A fitted model's guesses for possibly hypothetical materials.

We ran ML-r²SCAN on Y12In3Rh2Se12 [R-3] and found that its formation energy is -1.75 eV/atom.